formula, method, remark, W_sep [J/m2]
SiC2N4(100) [Pn-3m] with a RbSmO2(0001) [R-3m] overlayer, ML-r²SCAN+rVV10, this method failed a lab check, 0.36
"Pnma Ca2Ge(100) on Im-3m Li(110), fit 4", ML-r²SCAN+rVV10, this method failed a lab check, 1.00
Gd2O3(110) [Ia-3] with a ZnSb2O6(100) [P42/mnm] overlayer, ML-r²SCAN+rVV10, this method failed a lab check, 1.39
Ni2Si(001) [Pnma] with an InAs(111)A [F-43m] overlayer, ML-r²SCAN+rVV10, this method failed a lab check, 2.11
P-3m1 Pr2O3(0001) on P63/mmc Ta4AlC3(0001), ML-r²SCAN+rVV10, this method failed a lab check, 2.24
Gd3NbO7(010) [Cmcm] with a ZrSi2(010) [Cmcm] overlayer, ML-r²SCAN+rVV10, this method failed a lab check, 1.34
Sr2TiO4(001) [I4/mmm] with a ZrAl3(001) [I4/mmm] overlayer, ML-r²SCAN+rVV10, this method failed a lab check, 1.39
Gd2O3(110) [Ia-3] with a GeO2(110) [P42/mnm] overlayer, ML-r²SCAN+rVV10, this method failed a lab check, 1.40